Machine-learning estimates, not calculations

gallium antimonide in F4̄3m, vacancy-assisted diffusion of substitutional P on Ga sites, zinc-blende, charge state +1 | estimated r2SCAN meta-GGA | migration barrier 2.08 eV
MgO in Fm-3m, Hf on Mg's site next to a vacancy of Mg | ML-predicted HSE06 hybrid DFT (remark: shallow levels aren't counted) | (0/−) charge transition level above the VBM 6.09 eV
4H-SiC in P63mc, Zn on C's site next to interstitial O | ML-estimated HSE06 hybrid DFT (remark: shallow levels aren't counted) | (2+/+) charge transition level above the VBM 0.49 eV
baddeleyite-type hafnium dioxide, Sc-on-Hf substitution adjacent to an I-on-O substitution | ML-estimated HSE06 hybrid DFT (remark: shallow levels aren't counted) | (6+/4+) charge transition level above the VBM 0.49 eV
rutile stannic oxide in P4₂/mnm, Te-on-O substitution adjacent to a C-on-O substitution | surrogate HSE06 hybrid DFT (remark: shallow levels aren't counted) | (4+/2+) charge transition level above the VBM 1.46 eV
CuAu-I ordered InGaAs2 in P-4m2, Al on In's site next to interstitial Ni, an ordered alloy | ML-predicted HSE06 hybrid DFT (remark: shallow levels aren't counted) | (+/0) charge transition level above the VBM 0.1 eV
zinc-blende GaAs in F-43m, Cd on Ga's site next to Ga on As's site | surrogate HSE06 hybrid DFT | binding energy E_b (Cd(Ga)⁻ + Ga(As)⁻ → (Cd(Ga)–Ga(As))²⁻, > 0 is attractive) -0.18 eV
monoclinic zirconium oxide, Be interstitial adjacent to an In-on-Zr substitution | ML-predicted HSE06 hybrid DFT | binding energy E_b (neutral defects, > 0 is attractive) 3.81 eV
beta-gallia in C2/m, native Ga interstitial adjacent to a Sn-on-Ga substitution | estimated HSE06 hybrid DFT | binding energy E_b (Sn(Ga)⁺ + Gaᵢ³⁺ → (Sn(Ga)–Gaᵢ)⁴⁺, > 0 is attractive) -1.18 eV
zincblende aluminum arsenide, Cl interstitial adjacent to a F-on-As substitution | ML-predicted HSE06 hybrid DFT | binding energy E_b (neutral defects, > 0 is attractive) 2.01 eV
corundum (aluminium oxide), Sn-on-Al substitution adjacent to a C-on-Al substitution | ML-predicted HSE06 hybrid DFT | binding energy E_b (C(Al)⁰ + Sn(Al)⁺ → (C(Al)–Sn(Al))⁺, > 0 is attractive) 0.74 eV
zircon-type hafnium orthosilicate, Hf vacancy adjacent to a Sc-on-Hf substitution | surrogate HSE06 hybrid DFT (remark: shallow levels aren't counted) | (+/0) charge transition level above the VBM 0.77 eV
diamond cubic Si in Fd-3m, interstitial Cl next to interstitial H | ML-predicted HSE06 hybrid DFT | binding energy E_b (neutral defects, > 0 is attractive) 2.15 eV
zincblende Si₀.₅Ge₀.₅ in F4̄3m, P-on-Si substitution adjacent to an Al-on-Ge substitution, ordered alloy | estimated HSE06 hybrid DFT | binding energy E_b (neutral defects, > 0 is attractive) 1.78 eV
ordered Hf₀.₅Zr₀.₅O₂ in Pc, N-on-O substitution adjacent to a Fe-on-Zr substitution, ordered alloy | ML-predicted HSE06 hybrid DFT (remark: shallow levels aren't counted) | (5+/4+) charge transition level above the VBM 0.75 eV
α-quartz silicon dioxide in P3₂21, Na interstitial adjacent to an O vacancy | estimated HSE06 hybrid DFT | binding energy E_b (neutral defects, > 0 is attractive) 1.35 eV